Estimated by a model fitted to DFT

{"formula": "molybdenum monocarbide (11-20) [P-6m2] on top of Ge2ON2 (100) [Cmc21]", "xc": "surrogate r2SCAN+rVV10", "remark": "this method failed a lab check: work of separation", "interfacial work of separation [J/m^2]": 3.1}
{"formula": "Fm-3m Rh(111) on Fm-3m ScSb(100)", "xc": "surrogate r2SCAN+rVV10", "interfacial work of separation [J/m^2]": 2.8}